# Neural-network predictions for materials that may not exist (not first-principles results)

Task: estimate the ML-HSE06 result for N on O's site in Sr7Zr(BO3)6 (space group R-3) (remark: further charges may be stable).
Answer: transition level ε(1-/0) measured from the VBM 2.20 eV

Q: What does ML-r2SCAN+rVV10 with HSE06 band edges give for the Os(0001)/Hf-terminated SrHfO₃(010) interface?
A: The barrier height ΦBn is 2.73 eV.

Task: estimate the ML-HSE06+D3 result for Bi16O15Te (space group Cm).
Answer: predicted Eg 0.05 eV

Task: estimate the ML-r²SCAN result for Ca₄Pr₂In₇Ni₄ (space group Cmme) (remark: 4f levels left out).
Answer: predicted Eg 0.00 eV